Crystal  Symmetry  Functional  Zero-point energy correction [meV/atom]
Sr₂CuAgSn₂F₁₆  Cc, no. 9  ML-r2SCAN  47.9
K₃Sr₂F₇  C2, no. 5  ML-r2SCAN+U  33.4
MgHBr  P4/nmm  ML-r2SCAN+rVV10  84
SrBi₂AuClO₅  Cmcm, no. 63  ML-r2SCAN  48.1
Ho2Se2S  R-3m  ML-r2SCAN+rVV10  27.1
Ni2As2O7  C2/c  ML-r2SCAN  74.6
Cs₂Zn₂Si₂O₇  P-31m, no. 162  ML-r2SCAN  70.9
Zr₅AlFe₂  I4/mcm, no. 140  ML-r2SCAN  28.9
Zn12SiGe3Au4  Im-3m  ML-r2SCAN  23.5
Cs₄Ba₂Al₅CuTe₁₂  P6₃, no. 173  ML-r2SCAN+rVV10  22.7
Cr₂GeB₂  Cmmm, no. 65  ML-r2SCAN  72.3
Pd3Ta2Al18  Fd-3m  ML-r2SCAN  42.8
Er3NiGaS7  P63  ML-r2SCAN  37.0
Na₂Bi₂(C₂O₄)F₆  C2/c, no. 15  ML-r2SCAN  70.5
BiTi₂O₄  C2/m, no. 12  ML-r2SCAN+U  61.3
SrBaCuO3  Pbca  ML-r2SCAN  45.7